Compound  Symmetry  System  Functional  Remark  Formation energy with Fermi level in mid gap [eV]
Na3Tm2InSe6  C2/m  Ni on In's site, in the growth that favours it most  ML-r2SCAN+rVV10 with HSE06 band edges  further charges may be stable  0.45